# Predictions of a model fitted to DFT for possibly hypothetical materials (not simulated directly)

With ML-r2SCAN, we obtain for Y5Mg2Zr2Ir6Pt2 in P-6m2 a longitudinal acoustic velocity of 4.25 km s⁻¹. With ML-r2SCAN, we obtain for CaCo4Sb12 in Im-3 a longitudinal acoustic velocity of 4.57 km s⁻¹. Calculations on Au2Pd3Sr4 in C2/m with ML-r2SCAN yield a longitudinal acoustic velocity of 3.15 km s⁻¹. With ML-r2SCAN, we obtain for Sr2Pd6AlP in R-3m a longitudinal acoustic velocity of 4.26 km s⁻¹. Calculations on CoCs2F6Na in C2/m with ML-r2SCAN+U yield a longitudinal acoustic velocity of 3.62 km s⁻¹. With ML-r2SCAN+U, we obtain for CoF6K2Na in P4_2/nmc a longitudinal acoustic velocity of 5.17 km s⁻¹. Calculations on BaLaPt2 in Cccm with ML-r2SCAN yield a longitudinal acoustic velocity of 2.93 km s⁻¹. With ML-r2SCAN, we obtain for Co3IrNi8Pd4 in R3 a longitudinal acoustic velocity of 5.37 km s⁻¹.